Estimates, from a fitted model

For each compound: ML-estimated Debye temperature [K]; ML-estimated coefficient of thermal conductivity [W/(m K)]; ML-estimated melting point [K]; ML-estimated formation enthalpy [eV/atom]
Sm6Zn23Ge | 320 16 1255 -0.40
Sc-Mn-In compound Sc(MnIn)₆ | 300 8 1215 -0.13
SrCuSn [P63/mmc] | 240 20 1186 -0.42
Ne₀.₉Os₀.₁ | 110 2.9 72.3 -1.0
Be13Ca | 1100 55 1710 -0.07
Ta2RuReO6 | 400 3.8 1811 -2.1
Zr-Ga-Rh compound ZrGaRh | 290 9 1738 -0.9
Bi-Pb-Pt compound Bi₁.₈₈Pb₀.₁₂Pt [I4/mmm] | 170 10 957 -0.24
tantalum chromium germanide TaCrGe₃ | 380 10 1457 -0.20
NaPPt | 240 9 1190 -0.61
Ce-Zn-Pt compound CeZnPt₃ | 230 16 1621 -0.9
calcium ruthenium vanadium silicide CaRuVSi | 340 6.6 1608 -0.51
Nd-Co-Ni compound NdCoNi₄ [P6/mmm] | 350 28 1534 -0.25
Zr-Ni-Sn compound Zr₂.₆₅Ni₂Sn₀.₃₅ | 310 10 1625 -0.55
TmFeSb3 | 250 4.0 1284 -0.48
Ca3Mn4Sn13 | 230 7.8 931 -0.29
CoP₂.₁As₀.₉ | 540 19 1412 -0.38
Er0.15Zr0.85 | 260 15 1796 -0.06
Ni7Zr3 | 370 11 1592 -0.44
tantalum manganese germanide TaMnGe [Pnma] | 370 5.2 1883 -0.35
La-Co-Ni-Sn compound La₃Co₄.₉Ni₁.₈₉Sn₂.₁ | 250 4.7 1295 -0.37
YbNi₂PSn | 280 18 1432 -0.8
Nb-Ag-Pd compound NbAgPd₂ | 300 36 1583 -0.25
niobium rhenium boride NbReB | 480 29 2694 -0.55
Ti-Ir compound TiIr₂ [P6₃/mmc] | 340 18 2290 -0.63
lanthanum copper phosphide LaCuP₂ | 340 14 1530 -1.0
TiH6C2SeNO5 | 320 1.5 562 -1.0
sodium indium antimonide Na₆InSb₄ | 190 0.9 879 -0.45
Ba2P3BiO11 | 340 1.4 1393 -2.7
iridium ruthenium rhodium selenide Ir₀.₄₆₄Ru₀.₁₁₆Rh₀.₃₆Se₂ | 250 2.8 1380 -0.45
Ga-Ir compound Ga₄Ir | 290 8 1011 -0.36
vanadium aluminum nitride V₂AlN | 670 28 2094 -0.8